Rough figures, taken from calculations and perturbed at random.

Modelling interstitial Cu at the Ge/Si(110) interface (impurity sheet density 1.59×10¹⁴ cm⁻²) (remark: another sort of site lies lower) with approximate r²SCAN, one finds that the segregation energy from bulk Ge is about -0.39 eV.
As for the tetragonal Hf3Si2(110)/monoclinic ZnWO4(110) interface (remark: this method failed a lab check: a barrier's change between two metals on one substrate), the ΦBn with approximate r²SCAN+rVV10 with HSE06 band edges comes out at 0.65 eV.
When an amorphous Zr0.50Si0.50 contact on Si (sample 2) with Sb at void site 2 of the film, next to 4 Zr and 5 Si atoms is treated with approximate r²SCAN (VASP, relaxed, force limit: 0.05, spin orbit: False), the segregation energy E_seg from the bulk is about -0.90 eV.
The predicted pair binding energy for neutral defects (energy cost of separating the pair) for a defect pair of zinc incorporated on the gallium sublattice and hafnium incorporated on the gallium sublattice in beta-gallia, using approximate HSE06, is about 4.0 eV.
Property: valence-band offset (Al0.875Ga0.125Sb minus InAs0.75Sb0.25); system: the interface of Al0.875Ga0.125Sb with InAs0.75Sb0.25 grown on Al0.875Ga0.125Sb(001); approximate HSE06+SOC value: -0.01 eV.
Based on approximate r²SCAN (VASP, relaxed), the shift in the Schottky barrier for electrons for an amorphous Ti0.50Si0.50 contact on Si (sample 22) with P at void site 3 of the film, next to 1 Ti and 6 Si atoms is estimated at about -0.05 eV.
For the segregation energy from bulk Si of the Ge/Si(001) heterostructure with an interfacial Ge or Si atom replaced by C (impurity sheet density 1.69×10¹⁴ cm⁻²), approximate HSE06 yields about -0.09 eV.
For a defect pair of a missing oxygen atom and scandium incorporated on the zirconium sublattice in m-zirconium oxide, the pair binding energy for Sc_{Zr}^{-} + V_{O}^{2+} -> (Sc_{Zr}-V_{O})^{+} (energy cost of separating the pair) at the approximate PBE0 level of theory is 0.87 eV.
Note on Sn for Si in plane 5 (site 1, with 4 Si as neighbours) at a contact of amorphous Ti0.50Si0.50 on Si, sample 1: shift in the Schottky barrier for electrons with approximate r²SCAN (VASP, relaxed) is about 0.0 eV.
Approximate HSE06 predicts the metastable E_CBM - E(2+/+) for a defect pair of silicon incorporated on the hafnium sublattice and nitrogen incorporated on the oxygen sublattice in hafnium zirconate (Pc, No. 7, ordered alloy) to be about 3.40 eV.
In the approximate PBE0 description of a defect pair of a missing nitrogen atom and magnesium incorporated on the boron sublattice in hexagonal boron nitride, the pair binding energy for Mg_{B}^{-} + V_{N}^{-} -> (Mg_{B}-V_{N})^{2-} (energy cost of separating the pair) is 3.01 eV.
Entry for Ga- or In-site B at the In0.5Ga0.5As-on-InP(001) interface (impurity sheet density 1.43×10¹⁴ cm⁻²): approximate HSE06 segregation energy from bulk InP = -0.1 eV.
The approximate r²SCAN+rVV10 with HSE06 band edges functional places the valence-band offset (SnS minus BN) for 1L-BN/1L-SnS (remark: this method failed a lab check: barrier for holes) at 1.8 eV.
In the case of a defect pair of lanthanum incorporated on the zirconium sublattice and carbon incorporated on the oxygen sublattice in hafnium zirconate (Pc, No. 7, ordered alloy) (remark: the host may rearrange around C_O–La_Zr(+3)), the metastable E_CBM - E(4+/3+) from approximate HSE06 is about 3.57 eV.
